Estimated by a model fitted to DFT

A nearest-neighbor Mg_i–Sb_Mg pair in MgO was studied in surrogate HSE06, where its E_bind (positive = bound) for Sb_Mg′ + Mg_i^× → (Sb_Mg-Mg_i)′ equals 1.94 eV. Within ML-HSE06, a nearest-neighbor Si_Ga–Fe_Ga pair in monoclinic Ga2O3 is found to have an E_bind (positive = bound) for Fe_Ga^• + Si_Ga^• → (Fe_Ga-Si_Ga)^•• of -0.23 eV. Within estimated HSE06, a nearest-neighbor B_Ga–B_Ga pair in GaN is found to have an E_bind (positive = bound) for B_Ga^× + B_Ga^• → (B_Ga-B_Ga)^• of 0.51 eV. Within ML-HSE06, a nearest-neighbor Te_O–Al_Si pair in α-quartz SiO2 in No. 154 is found to have an E_bind (positive = bound) for Al_Si′ + Te_O^• → (Al_Si-Te_O)^× of 2.02 eV. A nearest-neighbor Ca_Sn–B_Sn pair in rutile SnO2 in No. 136 was studied in estimated HSE06, where its E_bind (positive = bound) for B_Sn′ + Ca_Sn′ → (B_Sn-Ca_Sn)′′ equals 0.77 eV. A nearest-neighbor C_i–Ti_Zr pair in HfZrO4 in No. 7 (an ordered alloy) was studied in surrogate HSE06, where its E_bind (positive = bound) for Ti_Zr^× + C_i′′ → (Ti_Zr-C_i)′′ equals 0.73 eV. Within ML-HSE06, a nearest-neighbor Fe_i–Fe_i pair in Si is found to have an E_bind (positive = bound) for neutral pair from neutral constituents of 0.35 eV. A nearest-neighbor Si_O–Re_Hf pair in monoclinic HfO2 in No. 14 was studied in ML-predicted HSE06, where its E_bind (positive = bound) for Re_Hf^• + Si_O^•••• → (Re_Hf-Si_O)^••••• equals 0.04 eV. A nearest-neighbor Li_i–Ge_W pair in 2H-WSe2 was studied in ML-estimated HSE06, where its E_bind (positive = bound) for neutral pair from neutral constituents equals 1.52 eV. Within ML-estimated HSE06, Be on Zr's site next to interstitial C in monoclinic ZrO2 in P21/c is found to have an E_bind (positive = bound) for Be_Zr′′ + C_i^× → (Be_Zr-C_i)′′ of 1.64 eV. A nearest-neighbor Co_i–Li_Zn pair in ZnO was studied in estimated HSE06, where its E_bind (positive = bound) for Li_Zn′ + Co_i^••• → (Li_Zn-Co_i)^•• equals 2.36 eV. A nearest-neighbor Ni_i–Sn_Al pair in AlN was studied in ML-predicted HSE06, where its E_bind (positive = bound) for Sn_Al^• + Ni_i^× → (Sn_Al-Ni_i)^• equals 0.28 eV. Within ML-estimated HSE06, a nearest-neighbor C_O–B_Ti pair in rutile (TiO2) is found to have an E_bind (positive = bound) for B_Ti^× + C_O^•••••• → (B_Ti-C_O)^•••••• of 1.73 eV. Within ML-estimated HSE06, Ta on La's site next to interstitial Al in rhombohedral LaAlO3 in R-3c is found to have an E_bind (positive = bound) for Ta_La^• + Al_i^•• → (Ta_La-Al_i)^••• of 1.32 eV. Within estimated HSE06, a nearest-neighbor Sn_Zn–Al_Zn pair in InGaZnO4 in No. 10 (an ordered alloy) is found to have an E_bind (positive = bound) for neutral pair from neutral constituents of -0.17 eV. A nearest-neighbor Li_i–P_Si pair in 4H-SiC was studied in ML-predicted HSE06, where its E_bind (positive = bound) for neutral pair from neutral constituents equals 1.04 eV. Within estimated HSE06, Na on Ga's site next to O on As's site in zinc-blende GaAs in F-43m is found to have an E_bind (positive = bound) for Na_Ga′ + O_As^• → (Na_Ga-O_As)^× of 1.82 eV. A nearest-neighbor Sn_Si–Sc_Si pair in sinoite (Si2N2O) was studied in ML-estimated HSE06, where its E_bind (positive = bound) for Sc_Si′ + Sn_Si^× → (Sc_Si-Sn_Si)′ equals 0 eV. Within ML-HSE06, a nearest-neighbor V_Ge–Bi_Ge pair in Ge is found to have an E_bind (positive = bound) for Bi_Ge^• + V_Ge′′′ → (Bi_Ge-V_Ge)′′ of 1.64 eV. Within ML-predicted HSE06, B on Al's site next to Ca on Al's site in alpha-Al2O3 in R-3c is found to have an E_bind (positive = bound) for neutral pair from neutral constituents of 1.07 eV. Within ML-estimated HSE06, a nearest-neighbor Re_In–O_P pair in InP is found to have an E_bind (positive = bound) for neutral pair from neutral constituents of 0.61 eV. A nearest-neighbor O_i–Ni_i pair in h-BN was studied in estimated HSE06, where its E_bind (positive = bound) for Ni_i^× + O_i′ → (Ni_i-O_i)′ equals 2.65 eV. Within ML-predicted HSE06, a nearest-neighbor Ga_Si–Be_Si pair in zinc-blende SiGe in No. 216 (an ordered alloy) is found to have an E_bind (positive = bound) for EF at the CBM of -0.62 eV. Al on Ge's site next to Se on O's site in alpha-quartz GeO2 in P3121 was studied in ML-predicted HSE06, where its E_bind (positive = bound) for Fermi level at the host's own trapped hole's level equals 2.95 eV.